# Values estimated by a neural network

| Formula | Symmetry | Functional | Valence-band spin splitting Δ_v [meV] |
|---|---|---|---|
| KLaO2 | R-3c | ML-r2SCAN+SOC | 0.00 |
| CsBiW2O8 | I-4 | ML-r2SCAN+SOC | 27.68 |